Formula	Space group	Case	Method	Remark	Result
H in Ta at 600 K	-	-	ML-r2SCAN	-	free energy of grain boundary segregation -0.61 eV
scandium dodecaboride (100)/indium borate (10-11) interface	-	-	ML-r²SCAN+rVV10 with HSE06 band edges	this method failed a lab check	n-type barrier height 0.82 eV
bismuth(0001) contact to ML arsenene	-	-	ML-r²SCAN+rVV10	-	unrelaxed work of separation W_sep 0.30 J/m^2
La3Hf6Sc3Se8	No. 55	(010) surface	ML-r2SCAN	-	work function φ 3.07 eV
Ga2Au4Hf	No. 65	-	ML-r2SCAN	-	estimated energy gap 0.00 eV
Bi2Te2S	No. 166	vacancy-mediated bismuth self-diffusion, ion charge: 3, path: the easiest	ML-HSE06 on a learned potential's paths	-	migration energy 1.34 eV
Fe11Ti(PO4)8	No. 2	-	ML-r²SCAN+U	-	shear modulus 45.0 GPa
Be19CoO20	No. 131	-	ML-r²SCAN+U, with PBEsol+U's ε∞	-	static relative permittivity 7.2
SrCaMnS3	Cmcm	neutral Mn vacancy, Mn-rich	ML-r2SCAN	-	E_form 3.10 eV
Mo	No. 229	dilute Ge solute	ML-r2SCAN	-	solution energy E_sol (elemental solute reference) -0.04 eV
Bi2Se9	No. 14	-	ML-r²SCAN+rVV10	-	hole effective mass 1.53 m_0
LaNiH3	No. 63	-	ML-r2SCAN	-	bulk modulus K 89 GPa